Fm-3m NbC(100) on P4/nmm Ba2OTe(001)
functional: ML-r²SCAN+rVV10
remark: this method failed a lab check
work of interfacial separation: 0.59 J m-2